# Neural-network predictions for materials that may not exist (not calculations)

Calculations on Au(111) on CaWO4(001) (scheelite structure) with ML-r²SCAN+rVV10 with HSE06 band edges yield a Schottky barrier Φ_n of 1.9 eV. With ML-r²SCAN, we obtain for the (0001) surface of Li2Pd3Ge2 (R3m) a DFT-r2SCAN adsorption energy of atomic carbon of 3.6 eV. Calculations on Ta2NbMo3 (P4/mmm) with ML-r²SCAN yield a bulk modulus B of 236 GPa. Calculations on CoLa₂LuO₆ (R3̄) with ML-r²SCAN+U yield an effective mass of electrons of 1.8 m_e. With ML-HSE06 + SOC, we obtain for a Zn₀.₁₈₇₅Mg₀.₈₁₂₅Se₀.₆₈₇₅Te₀.₃₁₂₅/MgSe₁₋ₓTeₓ (x = 0.0625) heterostructure (substrate: InP(110)) (remark: this method failed a lab check) a conduction band offset ΔE_c (positive if lower in Zn₀.₁₈₇₅Mg₀.₈₁₂₅Se₀.₆₈₇₅Te₀.₃₁₂₅) of 0.0 eV. Calculations on GaLaNiZn₂ (I2₁2₁2₁) with ML-r²SCAN yield a bulk modulus B of 87 GPa. With ML-r²SCAN, we obtain for Bi₂CaZn (I4/mmm) a free-carrier plasma frequency of 4.3 eV. With ML-r²SCAN+rVV10, we obtain for O₂S₂Sb₂Sc₄Se₅ (R3m) a hole effective mass m_p* of 0.7 m_e. With ML-r²SCAN, we obtain for NiTe₆Ti₂ (P3̄m1) a resistivity ρ at 300 K of 82 micro-ohm cm. With ML-r²SCAN+rVV10, we obtain for a-InZnGaSnOx (In:Zn:Ga:Sn = 35:28:25:12) (remark: a learned potential made the glass) a Young modulus of 108 GPa. With ML-r²SCAN, we obtain for a neutral germanium vacancy defect in GeRhSr₄ (C2/c) (Ge-rich) an E_f of 2.0 eV. With ML-r²SCAN, we obtain for a Cd₃Mo electrode on amorphous SiO₂ (remark: a learned potential made the glass) an ideal work of separation with unrelaxed surfaces of 0.1 J m-2.